Estimated by a model fitted to DFT

{"compound": "bulk 2H-MoS2", "system": "substitutional Na on the Mo site and substitutional C on the Mo site on neighbouring sites", "method": "ML-predicted HSE06", "pair binding energy for a Fermi level at the valence band's top [eV]": 1.82}
{"compound": "α-Al2O3", "system": "nearest-neighbor pair of a Cu interstitial and a Zr atom occupying an Al site", "method": "estimated HSE06", "reaction energy gain for Zr_Al(+1) + Cu_i(+2) → Zr_Al–Cu_i(+3) [eV]": -0.69}
{"compound": "β-Ga2O3", "system": "interstitial Cl beside a Ca_Ga substitution", "method": "ML-predicted HSE06", "binding energy (attraction positive) for Ca_Ga(-1) + Cl_i(-1) → Ca_Ga–Cl_i(-2) [eV]": 0.28}
{"compound": "InGaZnO4", "space_group": "P2/m", "system": "complex of zinc in place of one indium atom and the oxygen vacancy, an ordered alloy", "method": "ML-predicted HSE06", "pair binding energy (Zn_In(-1) + v_O(0) → Zn_In–v_O(-1)) [eV]": 0.21}
{"compound": "diamond cubic Si", "space_group": "Fd-3m", "system": "Al on Si's site next to interstitial N", "method": "ML-predicted HSE06", "binding energy associated with Al_Si(-1) + N_i(+1) → Al_Si–N_i(0) [eV]": 1.15}
{"compound": "monoclinic HfO2", "space_group": "P21/c", "system": "H_i interstitial beside interstitial Cu", "method": "ML-predicted HSE06", "complex binding energy, Cu_i(+1) + H_i(-1) → Cu_i–H_i(0) [eV]": 0.84}
{"compound": "beta-SiC", "system": "complex of substitutional tellurium on the carbon sublattice and a vacancy on the silicon site", "method": "ML-estimated HSE06", "binding energy (positive if they attract) (between neutral defects) [eV]": 5.82}
{"compound": "wurtzite ZnO", "space_group": "P63mc", "system": "single C atom replacing Zn and one N atom in place of a host O atom on neighbouring sites", "method": "estimated HSE06", "pair binding energy (C_Zn(+2) + N_O(-1) → C_Zn–N_O(+1)) [eV]": 2.56}
{"compound": "zinc-blende GaAs", "system": "extra O atom between lattice sites and P at a site normally held by Ga on neighbouring sites", "method": "ML-predicted HSE06", "binding energy at E_F = mid-gap [eV]": 0.28}
{"compound": "wurtzite AlN", "space_group": "P63mc", "system": "one B atom in place of a host Al atom immediately neighbouring Na on the Al sublattice", "method": "ML-estimated HSE06", "complex binding energy, B_Al(0) + Na_Al(-2) → B_Al–Na_Al(-2) [eV]": 0.38}
{"compound": "α-quartz SiO2", "space_group": "P3221", "system": "V_Si-Cu_i pair", "method": "estimated HSE06", "fixed-charge binding energy for v_Si(-2) + Cu_i(+1) → v_Si–Cu_i(-1) [eV]": 5.23}
{"compound": "rutile TiO2", "system": "W on the Ti sublattice and a single Ga atom replacing Ti on neighbouring sites", "method": "ML-estimated HSE06", "binding energy (positive if they attract) (Ga_Ti(-1) + W_Ti(-1) → Ga_Ti–W_Ti(-2)) [eV]": 0.01}
{"compound": "wurtzite GaN", "space_group": "P63mc", "system": "Mn on Ga's site next to interstitial C", "method": "ML-estimated HSE06", "complex binding energy for total charge +2 [eV]": 0.84}
{"compound": "cubic Y2O3", "system": "Zn replacing an Y atom next to a V_Y vacancy", "method": "ML-estimated HSE06", "binding energy with pair and constituents neutral [eV]": 1.36}
{"compound": "BN", "space_group": "F-43m", "system": "Ti on B's site next to interstitial C", "method": "ML-predicted HSE06", "binding energy for all-neutral constituents [eV]": 2.2}
{"compound": "SiGe, ordered as zinc blende (the real alloy is random)", "system": "substitutional P on the Si site as a nearest neighbour of the S_Si substitutional defect", "method": "surrogate HSE06", "E_B (neutral) [eV]": 0.35}
{"compound": "monoclinic ZrO2", "space_group": "P21/c", "system": "nearest-neighbour pair of a single Al atom replacing Zr and Ba substituting for Zr", "method": "ML-estimated HSE06", "binding energy (positive if they attract) (Fermi level at the conduction band's bottom) [eV]": 0.57}
{"compound": "rutile SnO2", "system": "1NN complex of Hf at a site normally held by Sn with substitutional Sc on the Sn site", "method": "ML-predicted HSE06", "fixed-charge binding energy (q = +2) [eV]": 0.32}
{"compound": "diamond-cubic Ge", "system": "I occupying one Ge site and substitutional Sn on the Ge site on neighbouring sites", "method": "estimated HSE06", "pair binding energy for a Fermi level at mid-gap [eV]": 0.18}
{"compound": "C", "space_group": "Fd-3m", "system": "Si_C-Cr_i pair", "method": "ML-predicted HSE06", "reaction energy gain for Si_C(0) + Cr_i(+1) → Si_C–Cr_i(+1) [eV]": 0.35}
{"compound": "zinc-blende InP", "system": "single P vacancy in the first coordination shell of F at a site normally held by P", "method": "surrogate HSE06", "binding energy when E_F lies at mid-gap [eV]": 0.32}